Learned estimates of DFT results (not simulated directly):

[ML-r²SCAN+rVV10] C₁₈H₉BIF₂N₃ in P-1, #2: hole effective mass m_h* = 3.9 m_0
[ML-r²SCAN+rVV10] ordered Si₀.₅Sn₀.₅At₂ in P2/m, #10: hole effective mass m_h* = 0.62 m_0